# Output of a DFT surrogate for materials that may not exist (not first-principles results)

With ML-r2SCAN+U, we obtain for Zn3Mn9O16 (P-4m2) a hole mass of 3.6 m_e.
Calculations on hexagonal As₃Ca₂CuGa₂ (P6₃/mmc) with ML-DFT (r2SCAN) yield a hole mass of 0.224 m_e.
With ML-r2SCAN+rVV10, we obtain for triclinic C₂₈H₁₄F₁₀P₄ (P-1) a hole mass of 7.0 m_e.
With ML-r2SCAN+U, we obtain for GeTcO4 (C2) a hole mass of 3.06 m_e.
Calculations on triclinic C₁₆H₁₄N₄O₃S (P-1) with ML-r2SCAN+rVV10 yield a hole mass of 9.9 m_e.
With ML-DFT (r2SCAN), we obtain for monoclinic AuO₈OsS₂ (C2/m) a hole mass of 6.0 m_e.
Calculations on monoclinic GeO₆₄Si₃₁ (C2) with ML-DFT (r2SCAN) yield a hole mass of 14.4 m_e.
Calculations on C5H8O2Se (P-1) with ML-r2SCAN+rVV10 yield a hole mass of 4.3 m_e.
With ML-r2SCAN+rVV10, we obtain for C24H34O14 (P-1) a hole mass of 12.0 m_e.
Calculations on Li3FeAgO5 (P-1) with ML-r2SCAN+U yield a hole mass of 3.8 m_e.
Calculations on Sc5O4(SeO3)2Br3 (C2/m) with ML-DFT (r2SCAN) yield a hole mass of 3.10 m_e.
With ML-DFT (r2SCAN), we obtain for orthorhombic Hf₃O₈Sn (Pmmm) a hole mass of 1.94 m_e.
Calculations on orthorhombic CrFeO₈Rb₄ (Pmn2₁) with ML-r2SCAN+U yield a hole mass of 18.4 m_e.
Calculations on monoclinic Ba₂S₁₁Te₂V₂ (P2₁/m) with ML-DFT (r2SCAN) yield a hole mass of 2.79 m_e.
With ML-r2SCAN+U, we obtain for triclinic nickel phosphate (P-1) a hole mass of 7.6 m_e.
With ML-DFT (r2SCAN), we obtain for AgAcW2O8 (I-4) a hole mass of 6.5 m_e.
With ML-DFT (r2SCAN), we obtain for monoclinic Be₄O₁₄SnTiY₄ (P2₁/m) a hole mass of 4.0 m_e.
With ML-r2SCAN+rVV10, averaged at 300 K, we obtain for Cs2Sr2TaBiO7 (Fm-3m) a mean hole mass of 0.87 mₑ.
With ML-DFT (r2SCAN), we obtain for monoclinic Ba₂BiO₆V (C2/m) a hole mass of 0.94 m_e.
Calculations on monoclinic magnesium pyroarsenate (C2/m) (carriers: holes) with ML-HSE06 with spin-orbit coupling where it matters, averaged at 300 K, over all directions yield a mean hole mass in HSE06 of 2.60 mₑ.
With ML-DFT (r2SCAN), we obtain for TlPbCuGeO4 (P21/c) a hole mass of 5.5 m_e.
With ML-DFT (r2SCAN), we obtain for AgNbF6 (P42/mcm) a hole mass of 4.8 m_e.
Calculations on tetragonal CdCr₈Fe₃O₁₆ (P-4m2) with ML-r2SCAN+U yield a hole mass of 16.6 m_e.
Calculations on trigonal AsBaCs₂PSr (P3m1) with ML-DFT (r2SCAN) yield a hole mass of 1.89 m_e.
With ML-DFT (r2SCAN), we obtain for orthorhombic Ag₂MgS₄Si (Pmn2₁) a hole mass of 1.29 m_e.
Calculations on monoclinic CuSe₄Tl₂V (C2/c) with ML-r2SCAN+rVV10 yield a hole mass of 1.22 m_e.
With ML-DFT (r2SCAN), we obtain for monoclinic InLuO₉Y₄ (C2/m) a hole mass of 3.7 m_e.
With ML-DFT (r2SCAN), we obtain for monoclinic Cu₂S₂TeZr (C2/m) a hole mass of 0.48 m_e.
Calculations on orthorhombic PS₄SnTl (Pnma) with ML-r2SCAN+rVV10 yield a hole mass of 1.07 m_e.
With ML-r2SCAN+rVV10, we obtain for Si12Pd2Se5S22 (P2) a hole mass of 3.7 m_e.
With ML-DFT (r2SCAN), we obtain for monoclinic As₃H₇K₂O₉ (C2/c) a hole mass of 12.5 m_e.
Calculations on tetragonal O₂Sc₂Se (I4/mmm) with ML-DFT (r2SCAN) yield a hole mass of 0.51 m_e.